Estimated by a model fitted to DFT

P-3m1 Ti2O(10-10) on P63mc Ru7B3(10-10) by ML-predicted r2SCAN+rVV10 -> work of separation 6.2 J/m²
cubic TiN(100)/tetragonal Mo3B2(201) junction by ML-predicted r2SCAN+rVV10 -> work of separation 2.3 J/m²
La(111) on a MgGa2O4(001) (spinel structure) substrate by ML-predicted r2SCAN+rVV10 (remark: this method failed a lab check: a work of adhesion's change between two substrates) -> work of separation 1.3 J/m²
P63/mmc MnSb(10-10) on Ima2 Ca2Al2O5(010) by ML-predicted r2SCAN+rVV10 (remark: this method failed a lab check: work of separation) -> work of separation 0.8 J/m²
rutile IrO2(110)/orthorhombic FeAl3Si2(100) junction by ML-predicted r2SCAN+rVV10 -> work of separation 3.3 J/m²
body-centered tetragonal In(101)/L12 NbRh3(100) junction by ML-predicted r2SCAN+rVV10 -> work of separation 3.5 J/m²
Pm-3m ScPt(110) on P6/mmm NbAu2(10-11) by ML-predicted r2SCAN+rVV10 -> work of separation 3.1 J/m²
F-43m CdSe(110) on I4/mmm KrF2(101) by ML-predicted r2SCAN+rVV10 -> work of separation 0.3 J/m²
Fdd2 Y3Ge5(001) on Fm-3m Co2MnSn(100) by ML-predicted r2SCAN+rVV10 -> work of separation 3.9 J/m²
orthorhombic Ni3B(001)/tetragonal NbTe4(100) junction by ML-predicted r2SCAN+rVV10 -> work of separation 1.7 J/m²
orthorhombic Pd3Te2(010)/tetragonal ZrS(001) junction by ML-predicted r2SCAN+rVV10 -> work of separation 0.9 J/m²
MAX-phase Zr2InN(0001)/hexagonal Sr(0001) junction by ML-predicted r2SCAN+rVV10 -> work of separation 1.8 J/m²
orthorhombic ScGe(001)/rhombohedral Bi(0001) junction by ML-predicted r2SCAN+rVV10 -> work of separation 0.7 J/m²
cubic CoSi2(110)/cubic PdCu3(100) junction by ML-predicted r2SCAN+rVV10 -> work of separation 3.5 J/m²
hexagonal Ta2GaC(0001)/skutterudite IrSb3(110) junction by ML-predicted r2SCAN+rVV10 (remark: this method failed a lab check: work of separation) -> work of separation 3.1 J/m²
cubic ZrC(100)/c-BN(110) junction by ML-predicted r2SCAN+rVV10 (remark: this method failed a lab check: work of separation) -> work of separation 0.8 J/m²
C15 ZrW2(110)/trigonal Mg3Nb6O11(11-20) junction by ML-predicted r2SCAN+rVV10 (remark: this method failed a lab check: work of separation) -> work of separation 3.1 J/m²
P21/m TaSe3(001) on P21/m Nb2Se3(10-1) by ML-predicted r2SCAN+rVV10 -> work of separation 0.6 J/m²
P6/mmm ThNi2(0001) on I4/mcm Hf2Ge(112) by ML-predicted r2SCAN+rVV10 -> work of separation 4.6 J/m²
Pnma TiSi(210) on Im-3m W(110) by ML-predicted r2SCAN+rVV10 -> work of separation 4.2 J/m²
P63/mcm Y5Ge3(10-10) on Im-3m Ta(100) by ML-predicted r2SCAN+rVV10 -> work of separation 3.1 J/m²
I4/mcm Fe2B(001) on Pm-3m VIr3(100) by ML-predicted r2SCAN+rVV10 -> work of separation 5.7 J/m²
tetragonal SrS2(112)/hexagonal InN(10-10) junction by ML-predicted r2SCAN+rVV10 -> work of separation 1.7 J/m²
orthorhombic BaGeO3(001)/orthorhombic P(010) junction by ML-predicted r2SCAN+rVV10 -> work of separation 0.4 J/m²